Compound; Space group; System; Theory; Remark; Result
C₁₂H₂₀N₆O₂; P1̄, triclinic; -; ML-DD-r2SCANH with spin-orbit coupling; -; estimated bandgap 6.5 eV
Cr₄Cu₃Te₈; Imm2, orthorhombic; Cu and Te on each other's sites, charge: 0; ML-DFT-r2SCAN; -; formation energy of a close antisite pair 2.6 eV
C₁₀H₁₀N₂KO₄ReS₂; P1̄, triclinic; -; ML-r2SCAN+rVV10; -; hole mass 15 mₑ
Zn₄RhNi₂; I4/mmm, tetragonal; neutral missing Ni atom, nickel chemical potential at its upper limit; ML-DFT-r2SCAN; -; E_f 0.9 eV
MnPt6Fe; Fm-3m; (111) surface; ML-RPBE; -; O adsorption energy (RPBE) 0.8 eV
FePd₄Si; Pnma, orthorhombic; (210) facet; ML-DFT-r2SCAN; -; γ_surf 1.6 J/m²
RhBiSb; P6̄m2, hexagonal; (0001) facet; ML-DFT-r2SCAN; -; E_vac − EF 4.2 eV
In₆SiPt₁₀S₁₆; P1, triclinic; (001) facet; ML-DFT-r2SCAN; -; Ead of N using r²SCAN 1.1 eV
SnCdAg₂Se₂S₂; Fmm2, orthorhombic; N on the Se site, Δμ at the growth limit of lowest defect ΔHf; ML-r2SCAN+rVV10 with HSE06 band edges; further charges may be stable; formation energy with the Fermi level at midgap 3.6 eV
LuCsS₂; R3̄m, rhombohedral; T = 300 K; ML-r2SCAN+rVV10; -; κ_lat without phonon-isotope scattering 4 W m-1 K-1
Zn₁₅BO₁₆; R3̄m, rhombohedral; -; ML-DFT-r2SCAN; -; formation energy -1.6 eV/atom
BaLi2Si2O6; P41212; (101) surface, from the bulk band edges; ML-DFT-r2SCAN; -; VBM depth below vacuum 6.2 eV
InP–In₀.₀₆₂₅Ga₀.₉₃₇₅As₀.₈₁₂₅P₀.₁₈₇₅ heterointerface, strained to Ge (110); -; -; ML-HSE06 + spin-orbit coupling; this method failed a lab check; conduction band offset Ec(In₀.₀₆₂₅Ga₀.₉₃₇₅As₀.₈₁₂₅P₀.₁₈₇₅) − Ec(InP) 0.1 eV
amorphous Si₄₃C₃₉O₁₀H₈ (2.171 g/cc); -; -; ML-DFT-r2SCAN; a learned potential made the glass; static dielectric constant 8
Ca12HgO13; I4/m; -; ML-DFT-r2SCAN; -; effective mass of electrons 0.6 mₑ
Ni₂Ag₃Y₂; C2/m, monoclinic; -; ML-DFT-r2SCAN; -; plasma frequency 3.9 eV
BaCu14O8; Pban; -; ML-DFT-HSE06; -; estimated bandgap 2.2 eV
C₃H₃LiMnO₆; P2₁3, cubic; -; ML-r2SCAN+U+rVV10 and HSE06; -; ε(0) 4.5
Mg14LaNb; Amm2; -; ML-DFT-r2SCAN; -; estimated bandgap 0.0 eV
SrGa2O4; Cmcm; -; ML-DFT-HSE06; -; electronic part of the relative permittivity (εel) 3.8
ThPtRhGa2; P4/nmm; (112) surface; ML-RPBE; -; ΔE_CO* (RPBE) -1.2 eV
SrCd2P2; P-3m1; (10-11) surface, from the bulk band edges; ML-DFT-r2SCAN; -; VBM depth below vacuum 3.9 eV
P63/mmc BN(0001) on P-3m1 PbMg2Bi2(0001); -; -; ML-r2SCAN+rVV10 with HSE06 band edges; -; valence band offset Ev(BN) − Ev(PbMg₂Bi₂) -3.3 eV
TiCa₅GeSO₁₂; Pnma, orthorhombic; -; ML-DFT-r2SCAN; without LO-TO splitting; highest phonon wavenumber at q = 0 (without LO–TO splitting) 972 1/cm
Gd(SO4)N; Imm2; at 300 K; ML-DFT-r2SCAN; -; κ_lat without phonon-isotope scattering 2.1 W m-1 K-1
Al₃Ho₅; I4/mcm, tetragonal; -; ML-DFT-r2SCAN; -; plasma frequency 1.9 eV
CoNb₂Gd₃O₉; P2/m, monoclinic; -; ML-DFT-r2SCAN; -; elastic shear modulus 72 GPa
Sc3SnMg2; P4/mmm; -; ML-DFT-r2SCAN; -; plasma frequency 3.1 eV
Bi₂PdRuHf₂; I4̄2d, tetragonal; Pb on the Bi site; ML-r2SCAN with HSE06 band edges; further charges may be stable; (1-/0) CTL above the VBM 0.0 eV
lithium periodate; I4₁/a, tetragonal; (001) facet; ML-DFT-r2SCAN; -; VBM depth below vacuum 8.5 eV
tetragonal NbAs(103)/cubic CdTe(111)B; -; -; ML-r2SCAN+rVV10; this method failed a lab check; work of separation 0.8 J/m²
Pt₂Si/4H-SiC(0001̄); -; -; ML-r2SCAN with HSE06 band edges; this method failed a lab check; n-type barrier height 1.2 eV